{"formula": "RbKCa₂As₂ (rubidium potassium calcium arsenide)", "sg": "P4mm", "case": "(100) facet, from the bulk band edges", "xc": "ML-r2SCAN", "ionization potential [eV]": 3.02}
{"formula": "Sr₃Be₂Al₂Si₂N₈", "sg": "P1̄", "xc": "ML-r2SCAN", "heat of formation [eV/atom]": -1.35}
{"formula": "PtSi₂O₆", "sg": "C2", "xc": "ML-HSE06", "remark": "without LO-TO splitting", "ω_max(Γ) [cm^-1]": 1097}
{"formula": "Y₂Mg₂Ge₃ (yttrium magnesium germanide)", "sg": "C2/m", "case": "(312) facet", "xc": "ML-r2SCAN", "H₂O adsorption energy using the regularized-restored SCAN (r²SCAN) functional [eV]": -0.98}
{"formula": "melt-quenched amorphous BiTeSe (atomic ratio Bi:Te:Se = 24:14:62)", "xc": "ML-r2SCAN", "remark": "a learned potential made the glass", "static dielectric constant": 25.5}
{"formula": "Cs₂YBiTe (cesium yttrium bismuth telluride)", "sg": "P3̄", "xc": "ML-r2SCAN", "m_e* [m_e]": 0.52}
{"formula": "delafossite PtCoO₂(011̄2)/monoclinic Pb₂O₃(101̄) interface", "xc": "ML-r2SCAN+rVV10 with HSE06 band edges", "remark": "this method failed a lab check", "n-type SBH [eV]": 0.41}
{"formula": "MgTcC₂ (magnesium technetium carbide)", "sg": "R3̄m", "case": "(112̄6) facet", "xc": "ML-r2SCAN", "DFT-r2SCAN adsorption energy of atomic oxygen [eV]": -1.12}